Output of a DFT surrogate.

* cobalt (101̄0)/ML palladium diselenide: ML-r2SCAN+rVV10 unrelaxed work of separation W_sep 3.57 J/m^2
* Ti₃C₂Cl₂/ML zirconium disulfide: ML-r2SCAN+rVV10 unrelaxed work of separation W_sep 0.25 J/m^2
* aluminum (110)/ML tin monoxide: ML-r2SCAN+rVV10 unrelaxed work of separation W_sep 0.63 J/m^2
* osmium (0001)/ML hafnium disulfide: ML-r2SCAN+rVV10 unrelaxed work of separation W_sep 1.40 J/m^2
* copper (111)/ML germanium monosulfide: ML-r2SCAN+rVV10 unrelaxed work of separation W_sep 1.14 J/m^2
* ruthenium (101̄1)/ML h-BN: ML-r2SCAN+rVV10 unrelaxed work of separation W_sep 0.66 J/m^2
* platinum ditelluride/ML h-BN: ML-r2SCAN+rVV10 unrelaxed work of separation W_sep 0.25 J/m^2
* lead (110)/ML molybdenum diselenide: ML-r2SCAN+rVV10 unrelaxed work of separation W_sep 0.43 J/m^2
* AuIn₂ (111)/ML zirconium nitride chloride: ML-r2SCAN+rVV10 unrelaxed work of separation W_sep 0.29 J/m^2
* arsenic (0001)/ML phosphorene: ML-r2SCAN+rVV10 unrelaxed work of separation W_sep 0.31 J/m^2
* iron (110)/ML titanium trisulfide: ML-r2SCAN+rVV10 unrelaxed work of separation W_sep 3.70 J/m^2
* magnesium (0001)/ML tungsten disulfide: ML-r2SCAN+rVV10 unrelaxed work of separation W_sep 0.46 J/m^2
* niobium (100)/ML tin monoxide: ML-r2SCAN+rVV10 unrelaxed work of separation W_sep 2.25 J/m^2
* ruthenium dioxide (110)/ML MoSi₂N₄: ML-r2SCAN+rVV10 unrelaxed work of separation W_sep 0.39 J/m^2
* tantalum nitride (110)/ML gallium telluride: ML-r2SCAN+rVV10 unrelaxed work of separation W_sep 1.56 J/m^2
* chromium (110)/ML zirconium disulfide: ML-r2SCAN+rVV10 unrelaxed work of separation W_sep 2.90 J/m^2
* rhenium (0001)/ML tin selenide: ML-r2SCAN+rVV10 unrelaxed work of separation W_sep 2.65 J/m^2
* niobium (110)/ML α-In₂Se₃ (tetrahedral indium down): ML-r2SCAN+rVV10 unrelaxed work of separation W_sep 5.50 J/m^2
* titanium (0001)/ML MoSSe (S side down): ML-r2SCAN+rVV10 unrelaxed work of separation W_sep 3.07 J/m^2
* aluminum (111)/ML tin diselenide: ML-r2SCAN+rVV10 unrelaxed work of separation W_sep 4.88 J/m^2
* tantalum carbide (100)/ML WSSe (Se side down): ML-r2SCAN+rVV10 unrelaxed work of separation W_sep 0.54 J/m^2
* monolayer MoTe2 on Zn(0001): ML-r2SCAN+rVV10 unrelaxed work of separation W_sep 0.47 J/m^2
* hafnium ditelluride/ML molybdenum ditelluride: ML-r2SCAN+rVV10 unrelaxed work of separation W_sep 0.27 J/m^2
* cadmium (0001)/ML platinum diselenide: ML-r2SCAN+rVV10 unrelaxed work of separation W_sep 0.57 J/m^2
* vanadium (110)/ML α-In₂Se₃ (octahedral indium down): ML-r2SCAN+rVV10 unrelaxed work of separation W_sep 6.05 J/m^2
* monolayer HfS2 on Mg(0001): ML-r2SCAN+rVV10 unrelaxed work of separation W_sep 0.72 J/m^2
* monolayer PtTe2 on Pb(100): ML-r2SCAN+rVV10 unrelaxed work of separation W_sep 0.49 J/m^2
* monolayer PdS2 on VS2: ML-r2SCAN+rVV10 unrelaxed work of separation W_sep 0.31 J/m^2
* titanium disulfide/ML WSSe (Se side down): ML-r2SCAN+rVV10 unrelaxed work of separation W_sep 0.30 J/m^2
* Cu₃Au (111)/ML platinum diselenide: ML-r2SCAN+rVV10 unrelaxed work of separation W_sep 1.06 J/m^2
* zinc (0001)/ML zirconium nitride chloride: ML-r2SCAN+rVV10 unrelaxed work of separation W_sep 0.31 J/m^2
* monolayer MoSe2 on Ag(111): ML-r2SCAN+rVV10 unrelaxed work of separation W_sep 0.71 J/m^2